According to ML-r²SCAN, the neutral point defect V_N in monoclinic Mo1 N6 Ti5 in C2/m (μ_N at the N-rich limit) has an energy of formation of 1.95 eV.